Predictions of a model fitted to DFT (not calculations):

With ML-r2SCAN meta-GGA, we obtain for LaInGe2O7 [P21/c] a mh* of 5.7 m₀.
With ML-HSE06, on the structure from r2SCAN, we obtain for Zn2Ba2ClF7 [P2_1/m] a HSE06 electronic dielectric constant of 2.49.
With ML-r2SCAN+rVV10, we obtain for single-layer ZrNCl in contact with Cu3Au(111) a work of separation without relaxation of 0.35 J/m^2.
With ML-r2SCAN meta-GGA, we obtain for amorphous Ge22S60Sb18 (remark: a learned potential made the glass) a dielectric constant κ (static) of 12.4.
Calculations on CaCuSn2C2F21 [Pmc21] with ML-r2SCAN meta-GGA yield an E_form of -2.39 eV atom⁻¹.
With ML-r2SCAN+rVV10, we obtain for K2Zr(B2O4)3·2H2O [C2/c] a CBM effective mass of 8.5 m₀.
Calculations on the Ca-terminated CaTiO3(010)–Pb(111) interface with ML-r2SCAN+rVV10 with HSE06 band edges yield a ΦBn of 1.22 eV.
With ML-r2SCAN meta-GGA, we obtain for Rh solute in Ni at 650 K a ΔG_seg at grain boundaries of -0.25 eV.
With ML-r2SCAN meta-GGA, we obtain for ZrVGe4 [C2/m] a compression modulus of 123 GPa.
With ML-r2SCAN+D3, we obtain for amorphous As29S71 (remark: a learned potential made the glass) a formation energy E_f of -0.01 eV atom⁻¹.
With ML-r2SCAN meta-GGA, we obtain for the (010) surface of Ag4AlScPr2O8 [P-1] (remark: 4f levels left out) an IP of 5.22 eV.
With ML-r2SCAN+rVV10, we obtain for single-layer GeS in contact with CoSi2(110) a work of separation without relaxation of 1.81 J/m^2.
Calculations on a substitutional rhodium impurity at the magnesium site (Rh_Mg) in MgCa2As2 [Cmc2_1] with ML-r2SCAN+rVV10 with HSE06 band edges (remark: further charges may be stable) yield an ε(0/−) − Ev of 0.90 eV.
With ML-r2SCAN+rVV10 with HSE06 band edges, we obtain for a NaBr(110)/AlInN2(010) [wurtzite (10-10)] stack, lattice match 3 a valence-band offset (NaBr minus AlInN2) of -1.74 eV.
With ML-r2SCAN+rVV10 with HSE06 band edges, we obtain for an AuSn4(110)/BaZrO3(100) Schottky contact, lattice match 2 (remark: this method failed a lab check) a ΦBn of 1.33 eV.
Calculations on InHg2CaF8 [P2/m] with ML-HSE06 hybrid DFT yield an estimated bandgap energy of 0.38 eV.
Calculations on Ta3Sn on a CdS(000-1) substrate with ML-r2SCAN with HSE06 band edges (remark: this method failed a lab check) yield a ΦBn of 0.54 eV.
With ML-r2SCAN+rVV10, we obtain for the (11-20) surface of Ga4BeAs4Se [R3m] (from the bulk band edges) an IP of 5.11 eV.
With ML-r2SCAN meta-GGA, we obtain for Pd on a ZnO(000-1) substrate an interfacial energy γ of 1.36 J/m^2.
With ML-r2SCAN+D3, we obtain for amorphous Ge28As13Si21Se27S11 (remark: a learned potential made the glass) an estimated bandgap without tail states of 1.49 eV.
Calculations on the Sn0.09375Si0.90625/Ge0.65625Si0.34375 interface on Si0.5Ge0.5(001) with ML-HSE06 with spin–orbit coupling (remark: this method failed a lab check) yield a conduction-band offset (Si0.34375Ge0.65625 minus Si0.90625Sn0.09375) of 0.34 eV.
Calculations on amorphous As34Sb15Te51 with an ML model of a learned potential yield a density (d) of 5.61 g/cc.
With ML-r2SCAN with HSE06 band edges, we obtain for ZrNi3 on a CdS(10-10) substrate (remark: this method failed a lab check) a ΦBn of 0.09 eV.
With ML-r2SCAN meta-GGA, we obtain for As6ScSe8 [Fm-3m] a ρ(300 K) of 120 micro-ohm cm.